Machine-learning estimates, not calculations

hexagonal Hf(10-11) on top of cubic RbAu(110); ML-predicted r2SCAN+rVV10 (remark: this method failed a lab check: work of separation); work of separation 1.91 J/m²
cubic ScAuSn(110) on top of orthorhombic Ag2SO4(011); ML-predicted r2SCAN+rVV10; work of separation 1.74 J/m²
hexagonal Co(0001) on top of hexagonal Si3N4(10-10); ML-predicted r2SCAN+rVV10 (remark: this method failed a lab check: work of separation); work of separation 2.41 J/m²
Fm-3m NiSi2(111) on Fd-3m Si(110); ML-predicted r2SCAN+rVV10 (remark: this method failed a lab check: work of separation); work of separation 2.07 J/m²
pyrochlore Bi2Ir2O7(110) on top of face-centered cubic Pd(111); ML-predicted r2SCAN+rVV10; work of separation 2.36 J/m²
I41/amd WB(112) on P-3m1 BaMg2P2(10-11); ML-predicted r2SCAN+rVV10 (remark: this method failed a lab check: work of separation); work of separation 1.34 J/m²
NaCl-type GdSb(100) on top of orthorhombic BiTi8O7(010); ML-predicted r2SCAN+rVV10; work of separation 1.53 J/m²
rutile-type IrO2(110) on top of anti-K2NiF4-type Ca4P2O(001); ML-predicted r2SCAN+rVV10 (remark: this method failed a lab check: work of separation); work of separation 1.68 J/m²
cubic V3Ge(100) on top of monoclinic Pt5Se4(001); ML-predicted r2SCAN+rVV10; work of separation 2.88 J/m²
Mg(0001)/LiTaO3(11−20) stack; ML-predicted r2SCAN+rVV10 (remark: this method failed a lab check: a work of adhesion's change between two substrates); work of separation 1.14 J/m²
orthorhombic K2PtS2(011) on top of cubic Si(110); ML-predicted r2SCAN+rVV10; work of separation 0.39 J/m²
P63/mmc Pt2B(0001) on Fdd2 Ag2O3(010); ML-predicted r2SCAN+rVV10 (remark: this method failed a lab check: work of separation); work of separation 3 J/m²
Pnma NiSi(001) on P-3m1 La2O3(0001); ML-predicted r2SCAN+rVV10 (remark: this method failed a lab check: work of separation); work of separation 1.72 J/m²
orthorhombic Ru4Si3(001) on top of fcc Cu(100); ML-predicted r2SCAN+rVV10; work of separation 3.48 J/m²
hexagonal Na3P(0001) on top of cubic Li2Se(110); ML-predicted r2SCAN+rVV10; work of separation 0.49 J/m²
rhombohedral SrSn2As2(0001) on top of orthorhombic CaAg(001); ML-predicted r2SCAN+rVV10; work of separation 1.15 J/m²